Ga (elemental gallium) (P6<sub>3</sub>/mmc), dilute Hg impurity; ML-DFT-r2SCAN; enthalpy of dissolution of the solute from its elemental form 0.63 eV
V<sub>6</sub>MnZn (P4/mmm); ML-DFT-r2SCAN; heat of formation -0.04 eV per atom